Approximate values from a learned model for real and hypothetical materials (not calculations):

Q: What does ML-r2SCAN and r2SCAN+rVV10 give for InSb2S4F [C2/m, no. 12]?
A: The static dielectric constant ε0 is 43.7.

Q: What does ML-r²SCAN give for Pb3ZrF10 [Cmcm]?
A: The static dielectric constant ε0 is 31.5.

Task: estimate the ML-HSE result for Sr2In3AgTe3P2 [C2/c].
Answer: static dielectric constant ε0 17.3

Q: What does ML-r2SCAN and HSE06 give for VLu(SO4)2 [C2/m, no. 12]?
A: The static dielectric constant ε0 is 8.1.

Q: What does ML-HSE06+D3 give for PSeCl [R3m, no. 160]?
A: The static dielectric constant ε0 is 17.1.

Q: What does ML-r2SCAN+U and HSE06 give for MoO(OH) [I4/m, no. 87]?
A: The static dielectric constant ε0 is 7.8.

Q: What does ML-r2SCANh give for GaRe3O12 [R3, no. 146]?
A: The static dielectric constant ε0 is 5.03.

Q: What does ML-r²SCAN give for Lu2Zr2O7 [C2/m, no. 12]?
A: The static dielectric constant ε0 is 10.9.

Task: estimate the ML-r²SCAN result for Sr2AcNbO6 [P21/c, no. 14].
Answer: static dielectric constant ε0 34.7

Task: estimate the ML-r2SCAN+U and HSE06 result for LiCo2F6 [P42nm, no. 102].
Answer: static dielectric constant ε0 7.1

Q: What does ML-r²SCAN give for CuSbAsAuS4 [P-1, no. 2]?
A: The static dielectric constant ε0 is 17.0.

Q: What does ML-r2SCAN and HSE06 give for MgZnAl4O8 [Pmma, no. 51]?
A: The static dielectric constant ε0 is 9.2.

Task: estimate the ML-r2SCAN and r2SCAN+rVV10 result for TlGaTe2 (thallium gallium telluride) [I4/mcm, no. 140].
Answer: static dielectric constant ε0 31.3

Q: What does ML-r2SCAN+U, with HSE06's ε∞ give for BaMgNiWO6 [F-43m, no. 216]?
A: The static dielectric constant ε0 is 21.8.

Task: estimate the ML-r2SCAN+U and HSE06 result for Nb2Zn2Cr2FeWO16 [C2/m, no. 12].
Answer: static dielectric constant ε0 41.3

Task: estimate the ML-r²SCAN result for Dy3GdO3 [C2/m, no. 12].
Answer: static dielectric constant ε0 21.5

Q: What does ML-r²SCAN give for Na3Y2(NdO3)3 [Amm2, no. 38]?
A: The static dielectric constant ε0 is 16.0.

Q: What does ML-r2SCAN and HSE06 give for BaLaSiO3N [P212121]?
A: The static dielectric constant ε0 is 19.2.

Q: What does ML-r²SCAN give for LaYS2Te [I4mm]?
A: The static dielectric constant ε0 is 23.4.

Task: estimate the ML-r2SCAN, with HSE06's ε∞ result for Cu2GeSiO6 [Pbca].
Answer: static dielectric constant ε0 6.22

Q: What does ML-r2SCAN and HSE06 give for SrLaAlO4 (SLAO) [P42/nmc, no. 137]?
A: The static dielectric constant ε0 is 20.4.

Task: estimate the ML-r2SCAN and r2SCAN+rVV10 result for BaSm2Se4 [Pnma, no. 62].
Answer: static dielectric constant ε0 15.4

Task: estimate the ML-r²SCAN result for NaY(SeO3)2 [Pna21, no. 33].
Answer: static dielectric constant ε0 8.2

Q: What does ML-r²SCAN give for Ra3V4O13 [C2/c, no. 15]?
A: The static dielectric constant ε0 is 9.9.